According to ML-r²SCAN, melt-quenched amorphous 35.1La2O3–39.2HfO2–25.7PbO (mol%) (remark: a learned potential made the glass) has a static dielectric constant of 24.